ML-r2SCAN+rVV10 gives orthorhombic Hg2CdTe2O (Cmc2_1, no. 36) a zero point energy of 23.9 meV/atom. ML-r2SCAN predicts that tetragonal Bi2SrO4 (I4cm, no. 108) has a zero point energy of 45.8 meV/atom. ML-r2SCAN+U predicts that CoFeMoO6 (P42nm) has a zero point energy of 73.4 meV/atom. ML-r2SCAN+U predicts that rhombohedral YbYF6 (R-3, no. 148) has a zero point energy of 44.1 meV/atom. ML-r2SCAN predicts that monoclinic Sr6Zn4Si5Se10O10 (C2/m, no. 12) has a zero point energy of 51.5 meV/atom. ML-r2SCAN gives Ag2In2SiS6 (Cc) a zero point energy of 37.9 meV/atom. ML-r2SCAN+rVV10 predicts that tetragonal Y6As5W2S4 (P4mm, no. 99) has a zero point energy of 32.8 meV/atom. ML-r2SCAN+U predicts that La3Mn(CO3)(PO4) (P21/m) has a zero point energy of 70.9 meV/atom. ML-r2SCAN+U+rVV10 gives trigonal BeSn2I6 (P-31m, no. 162) a zero point energy of 19.3 meV/atom. ML-r2SCAN+rVV10 predicts that monoclinic KNa(SH)2 (C2/m, no. 12) has a zero point energy of 87 meV/atom. ML-r2SCAN+U predicts that cubic Sr4MnSb3O12 (Im-3m, no. 229) has a zero point energy of 52.3 meV/atom. ML-r2SCAN gives Ag2GeCl6 (P21/c) a zero point energy of 28.7 meV/atom.